Within ML-r²SCAN+rVV10, amorphous Zn45Ga37In18 oxide (remark: a learned potential made the glass) is found to have a Young's modulus of 100 GPa.
amorphous Si–Sb–Se (51 at.% Si, 6 at.% Sb and 43 at.% Se) was studied in ML-r²SCAN+rVV10 (remark: a learned potential made the glass), where its Young's modulus equals 35.6 GPa.
Within ML-r²SCAN+rVV10, amorphous boron lutetium oxide (Lu/(B+Lu) = 0.17) (remark: a learned potential made the glass) is found to have a Young's modulus of 55 GPa.
Within ML-r²SCAN+rVV10, amorphous aluminum hafnium zirconium lanthanum oxynitride (Al<sub>0.39</sub>Hf<sub>0.31</sub>Zr<sub>0.19</sub>La<sub>0.11</sub>O<sub>1.045</sub>N<sub>0.47</sub>) (remark: a learned potential made the glass) is found to have a Young's modulus of 142 GPa.